Output of a DFT surrogate.

InZrTe₃ in P3̄1m, trigonal was studied in ML-r2SCAN+rVV10, where its bulk modulus equals 25 GPa.

Within ML-r2SCAN+D3, a-Ge–Te–S (36 at.% Ge, 12 at.% Te and 52 at.% S) (remark: a learned potential made the glass) is found to have a predicted gap without tail states of 1.7 eV.

a Sb₃Ru gate electrode on HfO₂, with 7 O/nm² at the interface was studied in ML-DFT (r2SCAN) (remark: a learned potential made the glass), where its unrelaxed work of separation equals 2.0 J/m².

SrGa₂Te₄ in Cccm, orthorhombic was studied in ML-DFT (r2SCAN), where its mean lattice thermal conductivity with one isotope of each element at 300 K by the Boltzmann equation in r2SCAN equals 1.6 W/(m K).

Sr₃N₃Se in R3̄, rhombohedral was studied in ML-DFT (r2SCAN), where its static dielectric constant equals 14.

SrLaMnN₄ in P2₁/m, monoclinic was studied in ML-DFT (r2SCAN), where its bulk modulus equals 72 GPa.

Within ML-DFT (r2SCAN), the (10-10) surface of Ta5MnGaFe3 in P-3c1 is found to have a work function of 4.3 eV.

Within ML-DFT (r2SCAN), SrSi₄O₉ in P2₁, monoclinic (evaluated at temperature T = 300 K) is found to have an isotopically pure lattice thermal conductivity of 2.9 W/(m K).

The (101) surface of CaFeTa2N4 in Cmcm was studied in ML-DFT (r2SCAN), where its work function equals 3.2 eV.

Within ML-r2SCAN+rVV10, KBa₄Y₆TaSe₁₆ in P2₁/m, monoclinic is found to have a predicted band gap of 0.8 eV.

Li₂B₃ON₃ in I4/mmm, tetragonal was studied in ML-hybrid DFT (HSE06), where its electronic permittivity equals 3.5.

Within ML-DFT (r2SCAN), the (010) surface of CaCu5Nb2O12 in P2 is found to have a surface energy of 1.0 J/m2.

Within ML-hybrid DFT (HSE06), a nickel atom occupying a copper lattice site (NiCu) in KCuS in Pnma, orthorhombic (remark: further charges may be stable) is found to have a transition level above valence band (0/-1) of 2.7 eV.

Within ML-r2SCAN+rVV10, BeCd₂Cu₂GeS₆ in Cm, monoclinic is found to have a shear modulus of 29 GPa.

the (110) Ta₄InNi₃Mo₂ surface in P2/m, monoclinic was studied in ML-DFT (r2SCAN), where its surface energy equals 2.4 J/m2.

the (101̄1) CdIr₂O₆ surface in P3̄1m, trigonal (from the bulk band edges) was studied in ML-hybrid DFT (HSE06), where its ionization potential equals 6.6 eV.

Within ML-r2SCAN+rVV10 with HSE06 band edges, an InPS₄ (100) (I4̄)/Al₂O₃ (100) (C2/m) stack is found to have a valence offset (film less substrate) of 0.3 eV.

the (110) La₃SiC surface in Pm3̄m, cubic was studied in ML-DFT (r2SCAN), where its surface energy equals 0.8 J/m2.

Within ML-DFT (r2SCAN), TlDySe₂ in R3̄m, rhombohedral (evaluated at temperature T = 300 K) is found to have an isotopically pure lattice thermal conductivity of 1.4 W/(m K).

Within ML-r2SCAN+rVV10 with HSE06 band edges, monolayer BiOBr on PtTe (remark: this method failed a lab check) is found to have an electron barrier of 0.0 eV.

Within ML-r2SCAN+rVV10 with HSE06 band edges, Pnma SrZrO3(001) on Pnma YScO3(100), fit 3 is found to have a valence offset (film less substrate) of -0.2 eV.

the (100) NaMg₂InS₄ surface in I4̄2d, tetragonal (from the bulk band edges) was studied in ML-hybrid DFT (HSE06), where its ionization potential equals 7.3 eV.

Within an ML model of a dielectric-dependent hybrid with spin–orbit coupling, a CaSnO₃/Ba₀.₅Sr₀.₅Sn₀.₇₅Ge₀.₂₅O₃ heterostructure, (001) orientation, at the in-plane lattice constant of PbZr₀.₅Hf₀.₅O₃ (remark: this method failed a lab check) is found to have an electron barrier from the first layer into the second of -1.2 eV.

Si4HgC4 in C222 was studied in ML-DFT (r2SCAN), where its formation energy equals 0.0 eV/atom.

a LaIn₀.₇₅Al₀.₂₅O₃/Ca₀.₅Pb₀.₅Sn₀.₅Ti₀.₅O₃ heterostructure, (001) orientation, at the in-plane lattice constant of PbZrO₃ was studied in an ML model of a dielectric-dependent hybrid with spin–orbit coupling (remark: this method failed a lab check), where its electron barrier from the first layer into the second equals -1.2 eV.

Within ML-r2SCAN+rVV10 with HSE06 band edges, an Er (101̄1) (P6₃/mmc)/PbI₂ (0001) (P6₃mc) [4H polytype] stack (remark: this method failed a lab check; 4f levels left out) is found to have an electron barrier of 0.5 eV.

Rb7TiTl2Pd7F41 in P1 was studied in ML-DFT (r2SCAN) (remark: without LO-TO splitting), where its highest zone-center phonon equals 661 cm-1.

Within ML-r2SCAN+rVV10, amorphous Nb48Bi26Se26 oxide (remark: a learned potential made the glass) is found to have a formation energy of -2.1 eV/atom.

Within ML-r2SCAN+rVV10, amorphous B90Ge10 oxide (remark: a learned potential made the glass) is found to have a formation energy of -2.5 eV/atom.

Li₂Cr₂O₇ in P2/c, monoclinic was studied in ML-hybrid DFT (HSE06), where its predicted band gap equals 3.7 eV.

Within ML-hybrid DFT (HSE06), Sn on Al's site in Al2SnS in Cc (remark: further charges may be stable) is found to have a transition level above valence band (+1/0) of 1.1 eV.

Within ML-DFT (r2SCAN), amorphous Fe–Co–Al–B alloy (53 at.% Fe, 16 at.% Co, 11 at.% Al and 20 at.% B) (remark: a learned potential made the glass) is found to have a formation energy of 0.0 eV/atom.